None of the values below was calculated or measured; each is a machine-learned estimate of what the named method would yield. Some random noise has been added.

ML-r²SCAN | zinc at a site normally held by Si at the interface that silicon(001) forms with PtSn₂ (relaxed from COD 1539835) (remark: an idealized interface) | best-site segregation energy (interface minus semiconductor interior) | about -2.5 eV
Going by ML-r²SCAN, the segregation energy for an interface between a-Al₀.₅Ca₀.₅O₀.₉₁N₀.₂₃ and Si₃Ge(001) containing the tellurium-on-Si substitution (remark: an idealized interface; a learned potential made the glass) should be -0.95 eV.
Note that the ML-r²SCAN bulk-to-interface transfer energy (dopant energy at the best interface site minus that in the semiconductor) for one phosphorus atom in place of a host Si atom at the interface of a-SiO₂ on silicon(001) (remark: an idealized interface; a learned potential made the glass) is about -0.68 eV.
We consider the ZrRh₃/silicon(001) heterointerface hosting sulfur at a site normally held by Si (remark: an idealized interface), for which the ML-r²SCAN segregation energy (negative when the best interface site is more stable than a site inside the semiconductor) is about -2.25 eV.
For a system consisting of zinc at a site normally held by Si at the interface that silicon(110) forms with nickel disilicide (remark: an idealized interface), the ML-r²SCAN segregation energy (minimum dopant energy over interface sites minus its energy within the semiconductor) is -2.3 eV.
The ML-r²SCAN functional places the best-site segregation energy for sulfur on the Si sublattice sitting between the antimony film and the silicon(110) surface (remark: an idealized interface) at about -1.6 eV.
The ML-r²SCAN prediction for the interfacial segregation energy of substitutional bismuth at an interface site in the RhIn (relaxed from COD 1539275)/silicon(001) stack (remark: an idealized interface) is about -1.5 eV.
As for the silver interstitial at an interface site in the vanadium nitride/silicon(110) stack (remark: an idealized interface), the segregation energy (energy change on moving the dopant from inside the semiconductor to its most stable interface site) with ML-r²SCAN comes out at -1.4 eV.
If ML-r²SCAN is used for the tantalum interstitial at the boundary between silicon(110) and a film of platinum digermanide (remark: an idealized interface), the resulting dopant segregation energy is -1.5 eV.
For the Pd_i defect in the interfacial region of erbium monosilicide/germanium(110) (remark: an idealized interface), the best-site segregation energy at the ML-r²SCAN level of theory is about -2.4 eV.
The best-site segregation energy (interface minus semiconductor interior) for a single bismuth atom replacing Si at the interface of SiGe(001) with an overlayer of lutetium (remark: an idealized interface), according to ML-r²SCAN, is about -0.9 eV.
ML-r²SCAN best-site segregation energy (interface minus semiconductor interior) for the copper interstitial at the interface of gadolinium disilicide on silicon(110) (remark: an idealized interface): -1.68 eV.
Note on an extra nitrogen atom between lattice sites at the germanium(111) face beneath a layer of CuZn (relaxed from COD 9008814) (remark: an idealized interface): segregation energy (final minus initial energy as the dopant leaves the semiconductor interior for the best interface site) with ML-r²SCAN is about -1.4 eV.
Checked the ML-r²SCAN interface segregation energy (lowest-energy interface site minus semiconductor bulk site) for one boron atom in place of a host Si atom in the interfacial region of scandium monogermanide/silicon(001) (remark: an idealized interface) and got -1.1 eV.
If you need the interface segregation energy for substitutional nitrogen at the interface that silicon(001) forms with a-Hf₂La₂O₇ (remark: an idealized interface; a learned potential made the glass), ML-r²SCAN gives -1.27 eV.
